Machine-learning estimates, not calculations

Calculations on CuSe2(010)/Pd2Ge(10-10) with ML-estimated r²SCAN+rVV10 yield an interface separation energy of 1.4 J/m^2.

Calculations on CrB4(100)/orthorhombic BaTiO3(010) with ML-estimated r²SCAN+rVV10 (remark: this method failed a lab check: work of separation) yield an interface separation energy of 2.4 J/m^2.

With ML-estimated r²SCAN+rVV10, we obtain for NiSb2(010)/CaZnF4(101) (remark: this method failed a lab check: work of separation) an interface separation energy of 0.4 J/m^2.

With ML-estimated r²SCAN+rVV10, we obtain for Nb5Ge3(110)/YNi2(100) an interface separation energy of 3.5 J/m^2.

With ML-estimated r²SCAN+rVV10, we obtain for YZn(110)/CaPtF6(01-12) (remark: this method failed a lab check: work of separation) an interface separation energy of 4.6 J/m^2.

Calculations on ThRh3(100)/MgCu2(111) with ML-estimated r²SCAN+rVV10 yield an interface separation energy of 3.9 J/m^2.

Calculations on CsBr(110)/KLaS2(10-14) with ML-estimated r²SCAN+rVV10 yield an interface separation energy of 0.4 J/m^2.

Calculations on HgCdTe2(001) [zincblende (100)]/InSb(100) with ML-estimated r²SCAN+rVV10 yield an interface separation energy of 1 J/m^2.

With ML-estimated r²SCAN+rVV10, we obtain for La(111) deposited on AlN(11−20) (remark: this method failed its lab check) a work of interfacial separation per unit area of 2.1 J/m^2.

Calculations on Nb2Se3(10-1)/ScPd3(110) with ML-estimated r²SCAN+rVV10 yield an interface separation energy of 1.6 J/m^2.

With ML-estimated r²SCAN+rVV10, we obtain for Sr3SnO(100)/Ti(0001) an interface separation energy of 2 J/m^2.

With ML-estimated r²SCAN+rVV10, we obtain for MnPt(110)/TaB2(10-11) an interface separation energy of 3.3 J/m^2.

With ML-estimated r²SCAN+rVV10, we obtain for Li(110) deposited on LiF(001) (remark: this method failed a lab check: a work of adhesion's change between two substrates) a work of interfacial separation per unit area of 0.4 J/m^2.

With ML-estimated r²SCAN+rVV10, we obtain for Cu(111) on CaO(110) (rock salt structure) (remark: this method failed a lab check: a work of adhesion's change between two substrates) a work of interfacial separation per unit area of 1.4 J/m^2.

With ML-estimated r²SCAN+rVV10, we obtain for Pm-3m NbRh3(111) on Fm-3m HfO2(111) (remark: this method failed a lab check: work of separation) an interface separation energy of 1.6 J/m^2.

With ML-estimated r²SCAN+rVV10, we obtain for PdCu3(100)/Ni2B(101) an interface separation energy of 3.7 J/m^2.